Learned estimates of DFT results for real and hypothetical materials:

triclinic PdInSbBr3 (P1, no. 1); ML-r2SCAN + spin-orbit coupling; electronic band gap at the r2SCAN+SOC level: 0.6 eV
monoclinic CaV4O11 (C2/m, no. 12); ML-r2SCAN + spin-orbit coupling; electronic band gap at the r2SCAN+SOC level: 2.5 eV